ML-RPBE gives the (001) tetragonal LiPa$_{2}$TaO$_{8}$ surface (P$\bar{4}$2m, No. 111) an adsorption energy of CO by RPBE of -0.16 eV.
ML-RPBE predicts that the (10-11) surface of Ta2CuAl3 (R-3m) has an adsorption energy of H by RPBE of -0.57 eV.
an ML model of the study of adsorption in HSE06 (starting from r²SCAN's structures) predicts that the (103) tetragonal Cr$_{3}$NiIr$_{4}$ surface (I4/mmm, No. 139) has an adsorption energy of O by HSE06 of -0.87 eV.
ML-r2SCAN gives the (0001) trigonal BaAl$_{2}$Ge$_{2}$ surface (P$\bar{3}$m1, No. 164) an adsorption energy of Cl by r2SCAN of -2.15 eV.
an ML model of the study of adsorption in HSE06 (starting from r²SCAN's structures) gives the (100) tetragonal HfZr$_{9}$Al$_{2}$ surface (P4/mmm, No. 123) an adsorption energy of OH by HSE06 of -2.46 eV.
ML-r2SCAN predicts that the (100) orthorhombic ZrIn$_{2}$Fe$_{4}$Ru$_{3}$Pt$_{2}$Rh surface (Pnma, No. 62) has an adsorption energy of F by r2SCAN of -1.29 eV.
ML-r2SCAN predicts that the (001) tetragonal Mg$_{2}$Zn$_{3}$Cu surface (P4/nmm, No. 129) has an adsorption energy of F by r2SCAN of -1.93 eV.
an ML model of the study of adsorption in HSE06 (starting from r²SCAN's structures) predicts that the (015) surface of Mg4HgO5 (Immm) has an adsorption energy of H by HSE06 of -0.54 eV.
an ML model of the study of adsorption in HSE06+D4 (starting from r²SCAN+rVV10's structures) predicts that the (211) surface of NH4CaBr3 (P21) has an adsorption energy of H by HSE06+D4 of 1.48 eV.
an ML model of the study of adsorption in HSE06+D4 (starting from r²SCAN's structures) gives the (101) orthorhombic HfAu surface (Immm, No. 71) an adsorption energy of NH3 by HSE06+D4 of -1.33 eV.
an ML model of the study of adsorption in HSE06+D4 (starting from r²SCAN's structures) predicts that the (0001) rhombohedral CoRh$_{2}$GeO$_{6}$ surface (R3, No. 146) has an adsorption energy of CO by HSE06+D4 of -1.75 eV.
ML-RPBE gives the (101) surface of Zr7TiInC3 (P2/m) an adsorption energy of C by RPBE of 0.82 eV.
ML-RPBE predicts that the (211) cubic Zr$_{3}$TaRe$_{4}$ surface (Im$\bar{3}$m, No. 229) has an adsorption energy of CO by RPBE of -2.59 eV.
an ML model of the study of adsorption in HSE06 (starting from r²SCAN's structures) gives the (0001) surface of Ba2ScGaF12 (R-3m) an adsorption energy of H by HSE06 of -1.67 eV.
ML-RPBE gives the (001) monoclinic Ni$_{4}$Pd$_{20}$AgAu$_{11}$Y$_{4}$ surface (P2/m, No. 10) an adsorption energy of Cl by RPBE of -0.19 eV.
ML-r2SCAN gives the (111) cubic MoCr$_{22}$N$_{6}$ surface (Fm$\bar{3}$m, No. 225) an adsorption energy of N by r2SCAN of -2.50 eV.
an ML model of the study of adsorption in HSE06 (starting from r²SCAN's structures) predicts that the (11-20) surface of Mn6Ge2B (P-62m) has an adsorption energy of S by HSE06 of -2.24 eV.
ML-RPBE gives the (010) monoclinic PbBi$_{15}$Mg$_{8}$S$_{32}$ surface (Cm, No. 8) an adsorption energy of CO by RPBE of -0.28 eV.
ML-BEEF-vdW, on RPBE's structures gives the (10$\bar{1}$0) hexagonal Mg$_{2}$SiB$_{2}$ surface (P$\bar{6}$m2, No. 187) an adsorption energy of H by BEEF-vdW of -0.45 eV.
ML-RPBE gives the (110) monoclinic Cu$_{2}$Ga$_{2}$GeSnS$_{8}$ surface (C2, No. 5) an adsorption energy of CO by RPBE of -0.50 eV.
ML-r2SCAN gives the (010) monoclinic Sm$_{3}$Y$_{3}$AlGaO$_{12}$ surface (Cc, No. 9) an adsorption energy of H2O by r2SCAN of -1.39 eV.
an ML model of the study of adsorption in HSE06 (starting from r²SCAN's structures) predicts that the (011) triclinic Ca$_{2}$Mo$_{3}$O$_{8}$ surface (P$\bar{1}$, No. 2) has an adsorption energy of H by HSE06 of -0.07 eV.
ML-r2SCAN gives the (10$\bar{1}$0) hexagonal Y$_{4}$InN$_{3}$ surface (P6$_{3}$/mmc, No. 194) an adsorption energy of Cl by r2SCAN of -3.04 eV.
an ML model of the study of adsorption in HSE06 (starting from r²SCAN's structures) gives the (100) orthorhombic Pt$_{5}$Zn$_{4}$Ga surface (Pmmm, No. 47) an adsorption energy of Cl by HSE06 of -0.89 eV.